Approximate values from a learned model for materials that may not exist

When a tetragonal As4BeGe2Zn(1 0 2) slab (I-4, #82) is calculated with ML-r²SCAN+rVV10, the surface energy is 1.0 J/m^2.
We ran ML-r2SCAN on a monoclinic O6PoSn2(1 0 -1) slab (C2/m, #12) and found that its surface energy is 0.9 J/m^2.
When a trigonal ordered Ga0.5Al1.5Ru(11-20) slab (P-3m1, #164) is calculated with ML-r2SCAN, the surface energy is 1.7 J/m^2.
We ran ML-r2SCAN on a rhombohedral La2Rh15Sc2(11-20) slab (R-3m, #166) and found that its surface energy is 1.9 J/m^2.
We ran ML-r2SCAN on a hexagonal ordered Sr0.25Ca0.75Se(0001) slab (P6_3mc, #186) and found that its surface energy is 0.6 J/m^2.
When an orthorhombic InPd3(0 1 3) slab (Pmmm, #47) is calculated with ML-r2SCAN, the surface energy is 1.3 J/m^2.
When an orthorhombic Al3Au4Nb2NiSc(1 0 0) slab (Cmm2, #35) is calculated with ML-r2SCAN, the surface energy is 1.5 J/m^2.
When a tetragonal AuSc5Sn4(0 0 1) slab (P4/m, #83) is calculated with ML-r2SCAN, the surface energy is 1.0 J/m^2.
When a hexagonal Ru2Th(10-10) slab (P6_3/mmc, #194) is calculated with ML-r2SCAN, the surface energy is 1.8 J/m^2.
We ran ML-r2SCAN on a monoclinic CuNiO7P2(1 1 1) slab (C2, #5) and found that its surface energy is 0.9 J/m^2.
When an orthorhombic CNb2(1 4 1) slab (Pbcn, #60) is calculated with ML-r2SCAN, the surface energy is 3.0 J/m^2.
When a tetragonal As4Ga2MgSi(1 0 1) slab (I-42m, #121) is calculated with ML-r2SCAN, the surface energy is 0.8 J/m^2.
When the (111) surface of NaTi7N8 (Fm-3m) is calculated with ML-r2SCAN, the surface energy is 2.2 J/m^2.
When an orthorhombic FNaO4PV(0 1 0) slab (Pna2_1, #33) is calculated with ML-r²SCAN+U, the surface energy is 0.8 J/m^2.
We ran ML-r2SCAN on a monoclinic MoOs2V8(1 3 1) slab (C2/m, #12) and found that its surface energy is 3.2 J/m^2.
We ran ML-r2SCAN on a monoclinic Fe2SnTe8Zn3(0 1 0) slab (Pc, #7) and found that its surface energy is 0.3 J/m^2.